Surrogate-model predictions for known or invented materials

Formula; Space group; Case; Theory; Remark; Result
crystalline Mo3ScN4 on an amorphous HfSiO4 substrate; -; -; ML-r2SCAN; "a learned potential made the glass; this method failed a lab check"; effective work function (EWF) 3.98 eV
amorphous Zn71Au19Ga10 oxide; -; -; ML-r2SCAN; a learned potential made the glass; static dielectric constant ε_0 13.3
CrBe4H4 (chromium beryllium hydride); No. 139; (001) surface; ML-r2SCAN; -; surface formation energy 0.74 J m⁻²
Zr-Au-In compound Zr2AuIn; No. 139; -; ML-r2SCAN; -; plasma energy ħω_p 4.62 eV
amorphous Y0.47Al0.46Ga0.07O1.5; -; -; an ML model of a learned potential; -; density ρ 4.17 g/cm^3
CdIn2Se4 (cadmium indium selenide); No. 164; -; ML-r2SCAN+rVV10; -; mean κ_lat at 300 K with no phonon–isotope scattering (r2SCAN phonon BTE) 3.03 W m-1 K-1
Ra(N3)2; No. 11; (10-1) surface, from the bulk band edges; ML-r2SCAN; -; ionization potential (IP) 6.03 eV
largely disordered Pb3Ru on an amorphous ZrO2 substrate, with 2 interfacial O atoms per nm²; -; -; ML-r2SCAN; "a learned potential made the glass; this method failed a lab check"; effective work function (EWF) 4.37 eV
TiTa2O6(O2); No. 6; (010) surface; ML-r2SCAN; -; surface formation energy 0.98 J m⁻²
AlSi2ON3; No. 11; O-site vacancy (V_O); ML-HSE06; further charges may be stable; (0/+1) charge transition level above the VBM 1.61 eV
Cs2PbO3 (cesium lead oxide); No. 36; at 300 K; ML-r2SCAN; -; lattice thermal conductivity κ_pure of isotopically pure material 0.94 W m-1 K-1
Cd2SnSe4 (cadmium tin selenide); No. 82; -; ML-r2SCAN+rVV10; -; bulk elastic modulus 34.8 GPa
Mg3MoN4 (magnesium molybdenum nitride); No. 5; (101) surface, from the bulk band edges; ML-r2SCAN; -; ionization potential (IP) 4.55 eV
CeBi6O12 (cerium bismuth oxide); No. 2; (10-1) surface, from the bulk band edges; ML-HSE06; -; ionization potential (IP) 5.34 eV
CaSe2O3·6H2O; P-1; -; ML-r2SCAN+rVV10; -; shear modulus 11.3 GPa
Au2Ga–AlN (0001) interface; -; -; ML-r2SCAN; -; interfacial energy 1.32 J m⁻²